Task: estimate the ML-DFT (r2SCAN) result for Co and Zr on each other's sites in ZrCoP [Pnma] (charge: 0).
Answer: swap energy ΔE_swap for two nearby atoms 4.45 eV

Task: estimate the ML-r2SCAN+rVV10 result for a pair of Au_K and K_Au antisite defects in KSrAuTe [P4/mmm, #123] (charge: 0).
Answer: swap energy ΔE_swap for two nearby atoms 1.51 eV

Q: What does ML-DFT (r2SCAN) give for Li and Mn on each other's sites in LiMn2Ge [Fm-3m] (charge: 0)?
A: The swap energy ΔE_swap for two nearby atoms is 0.08 eV.

Q: What does ML-DFT (r2SCAN) give for Ga and Hf on each other's sites in Hf2Ga [I4/mmm] (charge: 0)?
A: The swap energy ΔE_swap for two nearby atoms is 2.07 eV.

Task: estimate the ML-DFT (r2SCAN) result for a pair of Fe_Al and Al_Fe antisite defects in Fe2Al [Pnma, #62] (charge: 0).
Answer: swap energy ΔE_swap for two nearby atoms 0.52 eV

Task: estimate the ML-DFT (r2SCAN) result for the V–Ta exchange defect in Ta3V4Ag2 [C2/m, #12] (charge: 0).
Answer: swap energy ΔE_swap for two nearby atoms -0.05 eV

Task: estimate the ML-DFT (r2SCAN) result for a pair of Ca_W and W_Ca antisite defects in Ca3WO6 [P2_1/c, #14] (charge: 0).
Answer: swap energy ΔE_swap for two nearby atoms 4.44 eV

Task: estimate the ML-DFT (r2SCAN) result for a pair of Mo_Ir and Ir_Mo antisite defects in Mo5Ir3 [I4/mcm, #140] (charge: 0).
Answer: swap energy ΔE_swap for two nearby atoms 0.72 eV

Q: What does ML-DFT (r2SCAN) give for a pair of Al_Ti and Ti_Al antisite defects in Ti6AlC4 [Cmcm, #63] (charge: 0)?
A: The swap energy ΔE_swap for two nearby atoms is 2.86 eV.

Q: What does ML-r2SCAN+rVV10 give for a pair of Se_B and B_Se antisite defects in BSe2 [Pnma, #62] (charge: 0)?
A: The swap energy ΔE_swap for two nearby atoms is 3.39 eV.

Q: What does ML-r2SCAN+rVV10 give for a pair of Cs_Si and Si_Cs antisite defects in CsRbSiTe3 [P2_1, #4] (charge: 0)?
A: The swap energy ΔE_swap for two nearby atoms is 2.65 eV.

Task: estimate the ML-DFT (r2SCAN) result for a pair of Li_Cs and Cs_Li antisite defects in Cs2LiVO4 [I-4, #82] (charge: 0).
Answer: swap energy ΔE_swap for two nearby atoms 1.98 eV

Task: estimate the ML-DFT (r2SCAN) result for a pair of Fe_P and P_Fe antisite defects in Fe2CoAsP2 [Pmmm, #47] (charge: 0).
Answer: swap energy ΔE_swap for two nearby atoms 3.32 eV

Task: estimate the ML-DFT (r2SCAN) result for a pair of Al_Sb and Sb_Al antisite defects in Fe3Al2Sb4 [Cmcm, #63] (charge: 0).
Answer: swap energy ΔE_swap for two nearby atoms 1.13 eV

Q: What does ML-r2SCAN+rVV10 give for a pair of Ga_In and In_Ga antisite defects in ordered In0.75Ga0.25P [P-43m, #215] (charge: 0)?
A: The swap energy ΔE_swap for two nearby atoms is -0.13 eV.

Task: estimate the ML-DFT (r2SCAN) result for a pair of Ni_Mn and Mn_Ni antisite defects in Mn2NiSn [Imm2, #44] (charge: 0).
Answer: swap energy ΔE_swap for two nearby atoms 0.26 eV

Task: estimate the ML-DFT (r2SCAN) result for Ir and Sr on each other's sites in Sr3Ir2O7 [Ccce] (charge: 0).
Answer: swap energy ΔE_swap for two nearby atoms 4.42 eV

Q: What does ML-DFT (r2SCAN) give for Cu and Na on each other's sites in NaCuS2 [C2/m] (charge: 0)?
A: The swap energy ΔE_swap for two nearby atoms is 1.11 eV.

Task: estimate the ML-DFT (r2SCAN) result for a pair of Al_Ca and Ca_Al antisite defects in Ca10NiAl3 [P6_3/mmc, #194] (charge: 0).
Answer: swap energy ΔE_swap for two nearby atoms 1.09 eV

Q: What does ML-DFT (r2SCAN) give for a pair of Ge_Ag and Ag_Ge antisite defects in Ag2AuGe [Pmm2, #25] (charge: 0)?
A: The swap energy ΔE_swap for two nearby atoms is 0.32 eV.

Q: What does ML-DFT (r2SCAN) give for a pair of Ge_Be and Be_Ge antisite defects in Cu7BeGe [Cm, #8] (charge: 0)?
A: The swap energy ΔE_swap for two nearby atoms is 0.03 eV.

Task: estimate the ML-DFT (r2SCAN) result for In and Ga on each other's sites in Sc3In3Ga2O12 [Pmm2] (charge: 0).
Answer: swap energy ΔE_swap for two nearby atoms 0.60 eV

Task: estimate the ML-r2SCAN+U result for a pair of Bi_Mo and Mo_Bi antisite defects in Bi3MoO7 [P2_12_12_1, #19] (charge: 0).
Answer: swap energy ΔE_swap for two nearby atoms 1.60 eV

Q: What does ML-DFT (r2SCAN) give for a pair of Gd_Sr and Sr_Gd antisite defects in RbSr2GdSn12O16 [P1, #1] (charge: 0)?
A: The swap energy ΔE_swap for two nearby atoms is 0.09 eV.